Estimates, from a fitted model

Columns: ML-estimated thermal conductivity [W/(cm K)]; ML-estimated melting point [K]; ML-estimated Debye temperature θ_D [K]; ML-estimated shear modulus [GPa]; ML-estimated formation enthalpy [eV atom⁻¹]
Cs3Hf2In3Te6S4: 0.0053, 1184, 140, 11, -1.1
KLi2P (space group #59): 0.0366, 1064, 390, 17, -0.63
Cu2PdCl8: 0.0143, 471, 180, 8, -0.62
LaY3S6: 0.0167, 1884, 310, 33, -2.4
Sr13Ge6As22Sn8: 0.0118, 1263, 240, 24, -0.70
Cs4SnCl6: 0.00333, 783, 130, 5.8, -2.0
YNiAs: 0.092, 1705, 330, 52, -1.1
Zn3HgGeAs4: 0.0133, 1033, 250, 34, -0.17
SrInP: 0.0396, 1286, 260, 28, -0.78
Si0.88Ge0.12: 0.334, 1461, 550, 61, -0.05
NdBTe3: 0.0098, 1214, 180, 17, -0.79
Si3Rh2Se3 (space group #148): 0.135, 1496, 380, 73, -0.63
Zr0.48Ti0.52RhSb: 0.076, 1749, 320, 62, -0.9
TlBi0.9Sb0.1S2: 0.0061, 932, 170, 18, -0.36
scandium oxychloride (space group #59): 0.083, 1700, 350, 28, -3.3
Hf0.5Zr0.53Se2 (space group #164): 0.0407, 1620, 200, 24, -1.5
Sr2ZrO4: 0.0282, 2560, 490, 69, -3.5
As0.27Ge0.73Se: 0.0177, 859, 200, 16, -0.30
Cs0.045Cu0.405InAg0.5Te2: 0.0125, 998, 170, 16, -0.33
Cs2RbSnF7: 0.0088, 1033, 190, 12, -3.0
ZnMoN2: 0.178, 1828, 570, 130, -0.47
PdTiO3: 0.071, 1639, 460, 64, -2.2
Ca4GdAl3O10: 0.0209, 2026, 540, 60, -3.5
Ca0.15Mg2.85As2: 0.0282, 1580, 340, 29, -0.80